Surrogate-model predictions

Task: estimate the ML-predicted HSE06 result for the Na-on-Zr substitution adjacent to the Y_Zr substitutional defect in monoclinic ZrO2 (remark: shallow levels aren't counted).
Answer: -2/-4 transition level relative to the CBM (downward) 3.25 eV

Q: What does surrogate HSE06 give for aluminum replacing a carbon atom paired with antimony on the silicon site in 4H-SiC (remark: shallow levels aren't counted)?
A: The transition level below conduction band (+2/+1) is 2.73 eV.